ML estimates for real and hypothetical materials (not calculations):

When monoclinic Pt3Ga intermetallic (space group C2) is calculated with ML-r2SCAN meta-GGA, the resistivity times mean free path along worst axis is 21 ×10⁻¹⁶ Ω m².